Estimated by a model fitted to DFT

V3Si(111) with an YPd3(111) overlayer; ML-r2SCAN+rVV10; work per unit area to separate the interface into two free surfaces: 3.3 J/m^2
P-421c Pd4S(100) on P42/mnm CrO2(100); ML-r2SCAN+rVV10; work per unit area to separate the interface into two free surfaces: 1.5 J/m^2
Tb(0001) with a Ta2C(0001) overlayer; ML-r2SCAN+rVV10; work per unit area to separate the interface into two free surfaces: 3.4 J/m^2
Im-3m Ta(110) on Pm-3m TmIn3(110); ML-r2SCAN+rVV10; work per unit area to separate the interface into two free surfaces: 2.9 J/m^2
Mn2Au(110) with a SrPd2(111) overlayer; ML-r2SCAN+rVV10; work per unit area to separate the interface into two free surfaces: 1.9 J/m^2
NaTaO3(120) (orthorhombic perovskite type)/Ag(001) interface; ML-r2SCAN+rVV10 (remark: this method failed a lab check: a work of adhesion's change between two substrates); reversible work per unit area to separate the interface into two free surfaces: 0.5 J/m^2
Pm-3m ScPt3(100) on Fm-3m Rh(111); ML-r2SCAN+rVV10; work per unit area to separate the interface into two free surfaces: 4.4 J/m^2
Ba2ZnSb2(010) with a Pd(111) overlayer; ML-r2SCAN+rVV10 (remark: this method failed a lab check: work of separation); work per unit area to separate the interface into two free surfaces: 2.1 J/m^2
Ca3AsN(100) with an Al(110) overlayer; ML-r2SCAN+rVV10 (remark: this method failed a lab check: work of separation); work per unit area to separate the interface into two free surfaces: 1.7 J/m^2
Pm-3m LaMg(110) on P63/mmc V2AlC(0001); ML-r2SCAN+rVV10; work per unit area to separate the interface into two free surfaces: 2.9 J/m^2
Rh(111) on TiO2(101) (anatase structure); ML-r2SCAN+rVV10 (remark: this method failed a lab check: a work of adhesion's change between two substrates); reversible work per unit area to separate the interface into two free surfaces: 1.2 J/m^2
AlF3(01-12) with a HoRh(110) overlayer; ML-r2SCAN+rVV10 (remark: this method failed a lab check: work of separation); work per unit area to separate the interface into two free surfaces: 1 J/m^2
ferroelectric orthorhombic HfO2(100) with a Mo5Ge3(100) overlayer; ML-r2SCAN+rVV10 (remark: this method failed a lab check: work of separation); work per unit area to separate the interface into two free surfaces: 1.6 J/m^2
Nb-terminated Nb2AlC(0001) (211 MAX type)/Li(110) interface; ML-r2SCAN+rVV10 (remark: this method has passed no lab check, and failed one on pairs that react); reversible work per unit area to separate the interface into two free surfaces: 2.4 J/m^2
RbErO2(10-14) with an YF3(101) overlayer; ML-r2SCAN+rVV10; work per unit area to separate the interface into two free surfaces: 0.9 J/m^2
KSnAs(10-10) with a SnF4(001) overlayer; ML-r2SCAN+rVV10; work per unit area to separate the interface into two free surfaces: 0.7 J/m^2
P63/mmc Ru(10-10) on P-3m1 CaCd2As2(10-11); ML-r2SCAN+rVV10 (remark: this method failed a lab check: work of separation); work per unit area to separate the interface into two free surfaces: 2.2 J/m^2
Cu2ZnGeSe4(001) with a PaAs(100) overlayer; ML-r2SCAN+rVV10 (remark: this method failed a lab check: work of separation); work per unit area to separate the interface into two free surfaces: 1.4 J/m^2
WO3(010) (monoclinic tungsten trioxide type)/Ir(001) interface; ML-r2SCAN+rVV10 (remark: this method failed a lab check: a work of adhesion's change between two substrates); reversible work per unit area to separate the interface into two free surfaces: 0.8 J/m^2
R-3m Bi(0001) on Pm-3m SrTiO3(100); ML-r2SCAN+rVV10 (remark: this method failed a lab check: work of separation); work per unit area to separate the interface into two free surfaces: 0.4 J/m^2
TiB(001) with a TiB2(10-12) overlayer; ML-r2SCAN+rVV10; work per unit area to separate the interface into two free surfaces: 6.7 J/m^2
Fm-3m Au(110) on Pbcn W2C(010); ML-r2SCAN+rVV10; work per unit area to separate the interface into two free surfaces: 3.3 J/m^2
MgAg(111) with a LaRh2(111) overlayer; ML-r2SCAN+rVV10; work per unit area to separate the interface into two free surfaces: 2.4 J/m^2
SrPd2(100) with a TaC(100) overlayer; ML-r2SCAN+rVV10; work per unit area to separate the interface into two free surfaces: 2 J/m^2
P4132 Mo3Al2C(100) on R-3m LiPb(10-11); ML-r2SCAN+rVV10; work per unit area to separate the interface into two free surfaces: 2.3 J/m^2
OsSb2(010) with a tetragonal YSi2(001) overlayer; ML-r2SCAN+rVV10 (remark: this method failed a lab check: work of separation); work per unit area to separate the interface into two free surfaces: 1.7 J/m^2
TlCl(100) with a GaAs(100) overlayer; ML-r2SCAN+rVV10; work per unit area to separate the interface into two free surfaces: 0.3 J/m^2
ZnV2O6(001) with a Te3SeO8(001) overlayer; ML-r2SCAN+rVV10; work per unit area to separate the interface into two free surfaces: 0.5 J/m^2
NdZn(100) with a Co2MnSi(110) overlayer; ML-r2SCAN+rVV10; work per unit area to separate the interface into two free surfaces: 3.1 J/m^2
β-W(111) with a PrMg2(111) overlayer; ML-r2SCAN+rVV10; work per unit area to separate the interface into two free surfaces: 3.5 J/m^2
TaO2(110) with a MnPt(101) overlayer; ML-r2SCAN+rVV10; work per unit area to separate the interface into two free surfaces: 1.6 J/m^2
RhSi(110) with a BaMoO3(110) overlayer; ML-r2SCAN+rVV10; work per unit area to separate the interface into two free surfaces: 1.4 J/m^2